Surrogate-model predictions

crystal & symmetry & system & theory & remark & result \\
\hline
wurtzite GaN & - & Sr occupying one Ga site next to the Y_Ga substitutional defect & surrogate HSE06 & - & stabilization energy of the pair in Sr_Ga(+1) + Y_Ga(0) → Sr_Ga–Y_Ga(+1) 0.07 eV \\
β-Si3N4 & - & Hf on Si's site next to a vacancy of Si & ML-predicted HSE06 & shallow levels aren't counted & transition level above valence band (-1/-2) 1.83 eV \\
wurtzite ZnO & - & manganese atom occupying a zinc site beside arsenic on the zinc site & ML-HSE06 & shallow levels aren't counted & transition level below conduction band (+3/+2) 1.39 eV \\
bixbyite Y2O3 & - & Nb on Y's site next to P on Y's site & surrogate HSE06 & shallow levels aren't counted & +4/+3 transition level relative to the CBM (downward) 2.49 eV \\
cubic diamond (C) & - & Sn replacing a C atom beside Br replacing a C atom & ML-predicted HSE06 & shallow levels aren't counted & location of ε(0/-1) above the valence band edge 3.72 eV \\
rutile GeO2 & - & magnesium atom occupying a germanium site paired with a hydrogen interstitial & ML-HSE06 & - & complex binding energy, Mg_Ge(-1) + H_i(+1) → Mg_Ge–H_i(0) 1 eV \\
HfZrO4 & Pc & 1NN complex of Mg at a site normally held by Hf with one Ge atom in place of a host Zr atom, an ordered alloy & estimated HSE06 & shallow levels aren't counted & CBM-referenced depth of ε(0/-2) 4.28 eV \\
α-quartz SiO2 & - & Be_Si-Hf_Si pair & ML-predicted HSE06 & - & binding energy associated with Be_Si(-2) + Hf_Si(0) → Be_Si–Hf_Si(-2) 0.26 eV \\
rhombohedral LaAlO3 & - & B on Al's site next to Mg on Al's site & ML-predicted HSE06 & - & binding energy with the Fermi level at the valence band's top 0.35 eV \\
o-HfO2 & Pca21 & 1NN complex of Mn substituting for Hf with Ti on the Hf sublattice & surrogate HSE06 & - & binding energy evaluated at mid-gap 0.2 eV \\
zinc-blende ZnS & - & Ge_Zn-V_Zn pair with charge 0 & ML-estimated r2SCAN & - & energy barrier for diffusion (excluding formation) 1.8 eV \\
silicon & - & complex of Te at a Si site and a Mn_i interstitial & estimated HSE06 & shallow levels aren't counted & thermodynamic charge transition level (+2/+1) from the valence band 0.3 eV \\
Ta & - & Lu_Ta + V_Ta complex, bcc & ML-estimated r2SCAN & - & hopping barrier for long-range diffusion 1.06 eV \\
bromellite (BeO) & - & Lu_Be substitutional defect as a nearest neighbour of substitutional As on the O site & ML-estimated HSE06 & - & neutral binding energy 6.1 eV \\
hafnon, HfSiO4 & - & Mn_Si substitutional defect and a single Cl atom replacing O on neighbouring sites & estimated HSE06 & shallow levels aren't counted & ε(-1/-2) referenced to the valence band edge 6.17 eV \\
zinc-blende GaSb & - & Sn(i) carrying total charge 0 & surrogate r2SCAN & - & rate-limiting migration barrier 0.78 eV \\
Si2N2O & Cmc21 & In on the Si site beside Ca on the Si site & estimated HSE06 & - & reaction energy gain for Ca_Si(0) + In_Si(0) → Ca_Si–In_Si(0) 1.01 eV \\
BN & F-43m & nearest-neighbor pair of Na in place of one B atom and Ge on the B site & estimated HSE06 & shallow levels aren't counted & (0/-1) level measured from the valence band maximum 1.6 eV \\
zinc-blende AlAs & - & nearest-neighbor pair of Ga in place of one As atom and B in place of one Al atom & ML-HSE06 & - & binding energy (positive if they attract) (B_Al(0) + Ga_As(-1) → B_Al–Ga_As(-1)) 0.39 eV \\
4H-SiC & - & N_Si-Ti_Si complex & estimated HSE06 & shallow levels aren't counted & +1/0 charge-state transition energy above the VBM 1.83 eV \\
rutile SnO2 & - & nearest-neighbor pair of an extra, interstitial Cl atom and a Se atom occupying an O site & estimated HSE06 & - & binding energy evaluated at mid-gap 0.23 eV \\
litharge-type SnO & - & S_O bound to a nearest-neighbour O vacancy in charge state 0 & ML-predicted r2SCAN & - & diffusion barrier 1.86 eV \\
zinc-blende BAs & - & Re_B-C_i complex & ML-estimated HSE06 & - & binding energy of the neutral pair 0.9 eV \\
Cu2O & Pn-3m & diffusing La interstitials with charge +3, cuprite & ML-estimated HSE06 & - & energy barrier for diffusion (excluding formation) 0.92 eV \\